Surrogate-model predictions

{"compound": "Rb2Se3(010)/AlP(100)", "method": "ML-r²SCAN+rVV10", "interfacial work of separation [J/m2]": 0.8}
{"compound": "TiGe2(010)/PtCoO2(0001)", "method": "ML-r²SCAN+rVV10", "interfacial work of separation [J/m2]": 5.2}
{"compound": "Ba3Nb2O8(0001)/K2PdCl6(111)", "method": "ML-r²SCAN+rVV10", "interfacial work of separation [J/m2]": 0.4}
{"compound": "Ir3Ge7(100)/TbHg(100)", "method": "ML-r²SCAN+rVV10", "interfacial work of separation [J/m2]": 3.3}
{"compound": "Ta5Ge3(110)/cubic HfO2(110)", "method": "ML-r²SCAN+rVV10", "remark": "this method failed a lab check: work of separation", "interfacial work of separation [J/m2]": 2.7}
{"compound": "P4/nmm LaOF(100) on R-3m CuCrO2(1-102)", "method": "ML-r²SCAN+rVV10", "interfacial work of separation [J/m2]": 1}
{"compound": "rhombohedral Al2O3(0001)/CaAgP(10-10)", "method": "ML-r²SCAN+rVV10", "interfacial work of separation [J/m2]": 1.9}
{"compound": "CoGe(001)/BaCeO3(001)", "method": "ML-r²SCAN+rVV10", "remark": "this method failed a lab check: work of separation", "interfacial work of separation [J/m2]": 1.7}
{"compound": "HfTe3(001)/Ru(10-10)", "method": "ML-r²SCAN+rVV10", "interfacial work of separation [J/m2]": 2.1}
{"compound": "CoSn2(100)/Dy(10-11)", "method": "ML-r²SCAN+rVV10", "interfacial work of separation [J/m2]": 2.6}
{"compound": "Fm-3m Co(100) on P4/nmm CaHBr(001)", "method": "ML-r²SCAN+rVV10", "remark": "this method failed a lab check: work of separation", "interfacial work of separation [J/m2]": 0.2}
{"compound": "R-3m CaCN2(11-20) on Pm-3m CsPbBr3(110)", "method": "ML-r²SCAN+rVV10", "interfacial work of separation [J/m2]": 0.4}
{"compound": "Fm-3m TaC(100) on Pnma Co2Si(100)", "method": "ML-r²SCAN+rVV10", "interfacial work of separation [J/m2]": 4.4}
{"compound": "I4/mmm MoSi2(001) on Fm-3m LaSb(100)", "method": "ML-r²SCAN+rVV10", "interfacial work of separation [J/m2]": 1.8}
{"compound": "CuPd(110) on top of Mo-terminated Mo3Si(110) (A15 structure)", "method": "ML-r²SCAN+rVV10", "remark": "this method has passed no lab check, and failed one on pairs that react", "interfacial work of separation [J/m2]": 4.1}
{"compound": "I4/mmm Y2BiO2(001) on F-43m ZnSe(110)", "method": "ML-r²SCAN+rVV10", "remark": "this method failed a lab check: work of separation", "interfacial work of separation [J/m2]": 1.7}